Q: What does ML-r2SCAN+rVV10 give for bilayer FeTeSe (remark: this method failed a lab check)?
A: The interlayer separation energy is 0.44 J/m^2.

Task: estimate the ML-r2SCAN+rVV10 result for a stack of two AlSeBr monolayers (remark: this method failed a lab check).
Answer: interlayer separation energy 0.19 J/m^2

Q: What does ML-r2SCAN+rVV10 give for bilayer GaI3 (remark: this method failed a lab check)?
A: The interlayer separation energy is 0.17 J/m^2.

Task: estimate the ML-r2SCAN+rVV10 result for bilayer NbAsS4 (remark: this method failed a lab check).
Answer: interlayer separation energy 0.28 J/m^2

Task: estimate the ML-r2SCAN+rVV10 result for bilayer ScBr2 (remark: this method failed a lab check).
Answer: interlayer separation energy 0.20 J/m^2

Q: What does ML-r2SCAN+rVV10 give for a stack of two Pt$_2$SbSe$_2$ monolayers (remark: this method failed a lab check)?
A: The interlayer separation energy is 0.57 J/m^2.

Q: What does ML-r2SCAN+rVV10 give for a stack of two LuSeCl monolayers (remark: this method failed a lab check)?
A: The interlayer separation energy is 0.23 J/m^2.

Task: estimate the ML-r2SCAN+rVV10 result for a stack of two I$_2$SbS$_2$ monolayers (remark: this method failed a lab check).
Answer: interlayer separation energy 0.24 J/m^2

Q: What does ML-r2SCAN+rVV10 give for bilayer La3TeCl7 (remark: this method failed a lab check)?
A: The interlayer separation energy is 0.30 J/m^2.

Q: What does ML-r2SCAN+rVV10 give for a stack of two MgIn$_2$O$_4$ monolayers (remark: this method failed a lab check)?
A: The interlayer separation energy is 0.38 J/m^2.

Q: What does ML-r2SCAN+rVV10 give for bilayer ZnSc$_2$S$_4$ (space group 186) (remark: this method failed a lab check)?
A: The interlayer separation energy is 0.35 J/m^2.

Task: estimate the ML-r2SCAN+rVV10 result for a stack of two Zn$_2$In$_2$Se$_5$ monolayers (remark: this method failed a lab check).
Answer: interlayer separation energy 0.38 J/m^2

Q: What does ML-r2SCAN+rVV10 give for bilayer RuTeO3(H2O) (remark: this method failed a lab check)?
A: The interlayer separation energy is 0.64 J/m^2.

Q: What does ML-r2SCAN+rVV10 give for a stack of two NbFeTe$_3$ monolayers (remark: this method failed a lab check)?
A: The interlayer separation energy is 0.34 J/m^2.

Task: estimate the ML-r2SCAN+rVV10 result for 2L Cr (remark: this method failed a lab check).
Answer: interlayer separation energy 0.40 J/m^2

Q: What does ML-r2SCAN+rVV10 give for a stack of two Ta$_2$PtS$_6$ monolayers (remark: this method failed a lab check)?
A: The interlayer separation energy is 0.34 J/m^2.